Neural-network predictions for materials that may not exist (not simulated directly):

Task: estimate the ML-r2SCAN+rVV10 result for a-Sr0.54Ti0.46O1.46 (remark: a learned potential made the glass).
Answer: formation energy -3.35 eV/atom

Q: What does ML-r2SCAN+rVV10 give for amorphous La51Co49 oxide (remark: a learned potential made the glass)?
A: The formation energy is -2.82 eV/atom.

Q: What does ML-r2SCAN+rVV10 give for a-Si0.44Al0.29B0.17Ca0.1O1.67 (remark: a learned potential made the glass)?
A: The formation energy is -3.00 eV/atom.

Task: estimate the ML-r2SCAN+rVV10 result for amorphous silicon-hydrogen (32 at.% Si and 68 at.% H, mass density 2.116 g cm⁻³) (remark: a learned potential made the glass).
Answer: formation energy 0.14 eV/atom

Task: estimate the ML-r2SCAN+rVV10 result for amorphous Fe oxide (remark: a learned potential made the glass).
Answer: formation energy -1.96 eV/atom

Q: What does ML-r2SCAN+rVV10 give for a-H0.49Ta0.36N0.15 (mass density 1.798 g cm⁻³) (remark: a learned potential made the glass)?
A: The formation energy is -0.41 eV/atom.

Task: estimate the ML-r2SCAN+rVV10 result for amorphous Al₀.₅₆B₀.₄₄O₁.₃₇N₀.₀₉ (remark: a learned potential made the glass).
Answer: formation energy -2.79 eV/atom

Q: What does ML-r2SCAN+rVV10 give for amorphous Bi43Sr30S27 (remark: a learned potential made the glass)?
A: The formation energy is -0.84 eV/atom.

Q: What does ML-r²SCAN give for W0.89B0.11 metallic glass (remark: a learned potential made the glass)?
A: The formation energy is 0.31 eV/atom.

Task: estimate the ML-r2SCAN+rVV10 result for a-Ta0.85Nb0.15Ox (remark: a learned potential made the glass).
Answer: formation energy -3.00 eV/atom

Q: What does ML-r2SCAN+rVV10 give for a-Zn0.49Al0.24Sn0.2Ga0.07O1.35 (remark: a learned potential made the glass)?
A: The formation energy is -2.06 eV/atom.

Q: What does ML-r²SCAN give for Ti0.64Bi0.36 metallic glass (remark: a learned potential made the glass)?
A: The formation energy is 0.00 eV/atom.

Q: What does ML-r2SCAN+rVV10 give for a-Te0.84Al0.09Mg0.07O1.89 (remark: a learned potential made the glass)?
A: The formation energy is -1.33 eV/atom.

Q: What does ML-r2SCAN+rVV10 give for a-In0.35Te0.34S0.16Ge0.15 (remark: a learned potential made the glass)?
A: The formation energy is -0.26 eV/atom.

Q: What does ML-r2SCAN+rVV10 give for a-Co0.57Si0.43 (remark: a learned potential made the glass)?
A: The formation energy is -0.23 eV/atom.

Q: What does ML-r2SCAN+rVV10 give for a-Al0.56Si0.29Ba0.11Mg0.04O1.57 (remark: a learned potential made the glass)?
A: The formation energy is -3.16 eV/atom.

Q: What does ML-r2SCAN+rVV10 give for a-C-N-Si (30 at.% N and 21 at.% Si, balance C, mass density 3.075 g cm⁻³) (remark: a learned potential made the glass)?
A: The formation energy is -0.14 eV/atom.

Q: What does ML-r2SCAN+rVV10 give for a-InZnGaOx (In:Zn:Ga = 44:37:19) (remark: a learned potential made the glass)?
A: The formation energy is -1.74 eV/atom.

Task: estimate the ML-r2SCAN+rVV10 result for a-Te0.47Ag0.4Se0.13 (remark: a learned potential made the glass).
Answer: formation energy 0.01 eV/atom

Q: What does ML-r2SCAN+rVV10 give for a-Se0.71Bi0.24Sb0.05 (remark: a learned potential made the glass)?
A: The formation energy is -0.14 eV/atom.

Q: What does ML-r2SCAN+rVV10 give for a-Sn0.45Zn0.25Ga0.19Al0.11O1.6 (remark: a learned potential made the glass)?
A: The formation energy is -1.92 eV/atom.

Q: What does ML-r2SCAN+rVV10 give for a-In0.29Ga0.28Al0.22Sn0.21O1.6 (remark: a learned potential made the glass)?
A: The formation energy is -2.13 eV/atom.

Q: What does ML-r2SCAN+rVV10 give for amorphous Al48N49O3 at 2.254 g/cm³ (remark: a learned potential made the glass)?
A: The formation energy is -1.55 eV/atom.

Task: estimate the ML-r2SCAN+rVV10 result for a-Si0.32B0.27Zr0.25Ti0.16O1.86 (remark: a learned potential made the glass).
Answer: formation energy -3.06 eV/atom